Estimates for ideal, clean interfaces

estimated r2SCAN+rVV10 gives orthorhombic PdS₂ (001)/tetragonal ZnGeAs₂ (100) a separation work of 0.38 J/m2.

estimated r2SCAN+rVV10 gives hexagonal MoC (112̄0)/cubic Ni₃Ge (111) a separation work of 3.97 J/m2.

estimated r2SCAN+rVV10 predicts that the interface between CoAl (110) and TiAl-terminated Ti₃AlC (111) (remark: this method has passed no lab check, and failed one on pairs that react) has an ideal work of separation (W_sep) of 4.22 J/m2.

estimated r2SCAN+rVV10 gives the interface between Al₃Sc (111) and VN (001) (remark: this method has passed no lab check, and failed one on pairs that react) an ideal work of separation (W_sep) of 1.87 J/m2.

estimated r2SCAN+rVV10 predicts that the interface between Pd (001) and Bi₂O₃ (1̄01) (remark: this method failed a lab check: a work of adhesion's change between two substrates) has an ideal work of separation (W_sep) of 1.24 J/m2.

estimated r2SCAN+rVV10 gives hcp Os (101̄0)/monoclinic Y₂Si₂O₇ (110) (remark: this method failed a lab check: work of separation) a separation work of 1.27 J/m2.

estimated r2SCAN+rVV10 gives the interface between Ta (110) and Zr-terminated Zr₂SnC (0001) (remark: this method has passed no lab check, and failed one on pairs that react) an ideal work of separation (W_sep) of 4.09 J/m2.

estimated r2SCAN+rVV10 predicts that CsCl-type LiTl (110)/cubic GaN (110) (remark: this method failed a lab check: work of separation) has a separation work of 1.42 J/m2.

estimated r2SCAN+rVV10 gives B2 ErMg (100)/cubic CoSi (100) a separation work of 3.36 J/m2.

estimated r2SCAN+rVV10 predicts that the interface between Sr (111) and IrSi (011) (remark: this method has passed no lab check, and failed one on pairs that react) has an ideal work of separation (W_sep) of 2.42 J/m2.

estimated r2SCAN+rVV10 predicts that β′-TaRu (101)/rhombohedral Ti₈C₅ (011̄2) has a separation work of 4.02 J/m2.

estimated r2SCAN+rVV10 predicts that Fm-3m DyH2(111) on P21/c PrCuS2(001) (remark: this method failed a lab check: work of separation) has a separation work of 1.3 J/m2.

estimated r2SCAN+rVV10 gives fluorite-type PtIn₂ (111)/orthorhombic Ru₅Si₃ (110) a separation work of 2.63 J/m2.

estimated r2SCAN+rVV10 predicts that P63/m Nb3Te4(10-10) on Pm-3m LaCd(100) has a separation work of 1.63 J/m2.

estimated r2SCAN+rVV10 gives body-centered tetragonal In (101)/ε-ZnO₂H₂ (010) (remark: this method failed a lab check: work of separation) a separation work of 0.92 J/m2.

estimated r2SCAN+rVV10 predicts that the interface between Ir (111) and TaN-terminated ε-TaN-type TaN (0001) (remark: this method has passed no lab check, and failed one on pairs that react) has an ideal work of separation (W_sep) of 3.09 J/m2.

estimated r2SCAN+rVV10 gives C15 YPt₂ (100)/hexagonal AuSn (101̄0) a separation work of 2.58 J/m2.

estimated r2SCAN+rVV10 predicts that the interface between CuPd (110) and ZnF₂ (100) (remark: this method has passed no lab check, and failed one on pairs that react) has an ideal work of separation (W_sep) of 0.53 J/m2.

estimated r2SCAN+rVV10 gives TaN (112̄0) [P6̄m2]/fcc Ni (110) a separation work of 3.61 J/m2.

estimated r2SCAN+rVV10 predicts that hexagonal NbN (101̄0)/orthorhombic GeS (001) (remark: this method failed a lab check: work of separation) has a separation work of 0.63 J/m2.

estimated r2SCAN+rVV10 gives monoclinic Pd₅B₂ (100)/tetragonal Hf₃Ge (110) a separation work of 4.56 J/m2.

estimated r2SCAN+rVV10 predicts that tetragonal Nb₃Si₂ (100)/orthorhombic LaRh (111) has a separation work of 2.98 J/m2.

estimated r2SCAN+rVV10 predicts that tetragonal Ta₂Se (001)/fcc Al (111) has a separation work of 0.57 J/m2.

estimated r2SCAN+rVV10 predicts that monoclinic CuAl (112̄)/orthorhombic IrSi (101) has a separation work of 3.08 J/m2.

estimated r2SCAN+rVV10 gives the interface between TiN (001) and SrMoO₃ (110) (remark: this method has passed no lab check, and failed one on pairs that react) an ideal work of separation (W_sep) of 1.3 J/m2.

estimated r2SCAN+rVV10 gives rhombohedral NaInS₂ (101̄4)/rhombohedral RbLaO₂ (101̄4) a separation work of 0.89 J/m2.

estimated r2SCAN+rVV10 predicts that P-6m2 MoP(10-10) on Fm-3m Ir(110) has a separation work of 4.39 J/m2.

estimated r2SCAN+rVV10 gives Fm-3m Pd(100) on I4/mmm Cs2HgO2(101) (remark: this method failed a lab check: work of separation) a separation work of 0.92 J/m2.

estimated r2SCAN+rVV10 gives hexagonal MgB₂ (101̄1)/tetragonal BaNb₄O₆ (001) a separation work of 1.31 J/m2.

estimated r2SCAN+rVV10 predicts that oP₁₀-CrB₄ (101)/B2 HoMg (110) has a separation work of 3.3 J/m2.

estimated r2SCAN+rVV10 predicts that defect chalcopyrite ZnIn₂Se₄ (001)/tetragonal Pb₂ZrTiO₆ (110) [perovskite (100)] has a separation work of 1 J/m2.

estimated r2SCAN+rVV10 gives the interface between Ce (001) and 4H-type SiC (112̄0) (remark: this method failed its lab check) an ideal work of separation (W_sep) of 3.23 J/m2.